| formula | space group | case | functional | remark | result |
|---|---|---|---|---|---|
| Sc3SbO6 | R-3 | - | ML-r2SCAN | - | electron effective mass m* 2.33 m_0 |
| nitinol/Ga$_{2}$AsSb(001) | - | - | ML-r2SCAN | - | energy per unit interface area 0.29 J/m^2 |
| Sc$_{4}$NiTe | #11 | - | ML-r2SCAN | - | bare plasma frequency ω$_{pl}$ 1.79 eV |
| I-42m Cu2CdGeTe4(110) on I41/a CaWO4(001) | - | - | ML-r2SCAN+rVV10 with HSE06 band edges | - | VBO (Cu$_{2}$CdGeTe$_{4}$ relative to CaWO$_{4}$) 3.88 eV |
| 4H-SiC with an a-Nd$_{0.9}$Si$_{0.1}$O$_{1.13}$N$_{0.28}$ overlayer | - | - | ML-r2SCAN with hybrid band edges | a learned potential made the glass; this method failed a lab check; 4f levels left out | CBO (Nd$_{0.9}$Si$_{0.1}$O$_{1.13}$N$_{0.28}$ relative to 4H-SiC) 0.06 eV |
| TiFeGa$_{2}$ | #123 | (100) slab | ML-r2SCAN | - | surface formation energy 1.73 J/m^2 |
| ScRuMg | #63 | (130) slab | ML-RPBE | - | adsorption energy of CH$_{3}$ calculated with the RPBE functional 0.32 eV |
| RbLiScBr6 | C2 | - | ML-r2SCAN+rVV10 | - | estimated bandgap energy 0.65 eV |
| ScPt$_{2}$ | #227 | - | ML-r2SCAN | - | modulus of rigidity 83 GPa |
| PtRh$_{2}$ | #71 | - | ML-r2SCAN | - | bulk modulus 277 GPa |
| SrNiAuGa$_{2}$ | #129 | - | ML-r2SCAN | - | estimated bandgap energy 0.00 eV |
| Ti$_{5}$Mn$_{2}$Co$_{6}$Pt$_{7}$ | #62 | - | ML-r2SCAN | - | bare plasma frequency ω$_{pl}$ 2.28 eV |